crystal & symmetry & method & result \\
\hline
V64AlSi31C32 & P-6m2 & ML-DFT (r2SCAN) & plasma frequency 2.18 eV \\
NiFe2In3 & Cmmm & ML-r²SCAN, from the Fermi surface & mean plasma frequency 3.63 eV \\
tetragonal Mg$_2$Co$_9$Sr & I4$_1$/amd, no. 141 & ML-DFT (r2SCAN) & plasma frequency 3.49 eV \\
orthorhombic CoZn$_5$ZrTb$_4$La & Pnma, no. 62 & ML-DFT (r2SCAN) & plasma frequency 2.07 eV \\